{"compound": "P4/mmm BaNb₄O₆ (001) on Fddd BaAu₂P₄ (001)", "method": "ML-r²SCAN+rVV10", "remark": "this method failed a lab check", "work of separation [J m⁻²]": 1.19}
{"compound": "AgFr₃P₂O₆F₂", "space_group": "P3̄m1, no. 164", "method": "ML-r²SCAN", "remark": "without LO-TO splitting", "highest-frequency Γ mode without LO–TO splitting [cm^-1]": 1154}